ML estimates (not first-principles results):

We ran ML-r2SCAN+rVV10 on Cs3Sn2US6 (cesium tin uranium sulfide) in No. 12 and found that its me* is 11.4 m_0.